Machine-learning estimates, not calculations

crystal & space group & system & method & remark & result \\
\hline
tetragonal SrTiO3 & I4/mcm & Mn on Ti's site next to Mo on Ti's site & surrogate HSE06 & - & pairing energy (Mn$_\text{Ti}^{0}$ + Mo$_\text{Ti}^{2+}$ ⇌ (Mn$_\text{Ti}$–Mo$_\text{Ti}$)$^{2+}$, isolated defects minus complex) 0.01 eV \\
ferroelectric orthorhombic HfO$_{2}$ & - & phosphorus incorporated on the oxygen sublattice complexed with an interstitial nickel atom & estimated HSE06 & shallow levels aren't counted & (0/−) defect level above the top of the valence band 3.49 eV \\
alpha-Ge & - & arsenic at a substitutional site complexed with zinc at a substitutional site & surrogate HSE06 & - & pairing energy (Fermi energy at the conduction band edge, isolated defects minus complex) 0.87 eV \\
rutile GeO2 & P42/mnm & Zn on Ge's site next to interstitial Fe & ML-HSE06 & shallow levels aren't counted & (2+/+) defect level above the top of the valence band 0.28 eV \\
monoclinic ZrO2 & P21/c & In on Zr's site next to interstitial Co & ML-estimated HSE06 & shallow levels aren't counted & (+/0) defect level above the top of the valence band 2.94 eV \\
θ-Al$_{2}$O$_{3}$ & C2/m & vacancy-assisted diffusion of substitutional tantalum on aluminum sites, charge state -3 & ML-r²SCAN & - & migration barrier 2.78 eV \\
diamond cubic Si & Fd-3m & palladium at a substitutional site complexed with an interstitial carbon atom & estimated HSE06 & shallow levels aren't counted & (+/0) defect level above the top of the valence band 0.18 eV \\
α-quartz SiO$_{2}$ & - & tellurium incorporated on the oxygen sublattice complexed with an interstitial beryllium atom & ML-HSE06 & shallow levels aren't counted & (2+/+) defect level above the top of the valence band 4.47 eV \\
Al & Fm-3m & Ga migration by the vacancy mechanism, fcc, on Al's site, paired with a vacancy of Al & ML-r²SCAN & - & migration barrier 0.85 eV \\
sphalerite (ZnS) & - & potassium incorporated on the zinc sublattice complexed with lutetium incorporated on the zinc sublattice & ML-predicted HSE06 & - & pairing energy (K$_\text{Zn}^{-}$ + Lu$_\text{Zn}^{+}$ ⇌ (K$_\text{Zn}$–Lu$_\text{Zn}$)$^{0}$, isolated defects minus complex) 0.45 eV \\
hexagonal BN & - & antimony incorporated on the boron sublattice complexed with an interstitial chlorine atom & ML-HSE06 & - & pairing energy (Sb$_\text{B}^{2+}$ + Cl$_\text{i}^{+}$ ⇌ (Sb$_\text{B}$–Cl$_\text{i}$)$^{3+}$, isolated defects minus complex) -1.48 eV \\
rutile SnO$_{2}$ & - & fluorine incorporated on the oxygen sublattice complexed with germanium incorporated on the tin sublattice & ML-predicted HSE06 & - & pairing energy (Fermi energy at the conduction band edge, isolated defects minus complex) 0.16 eV \\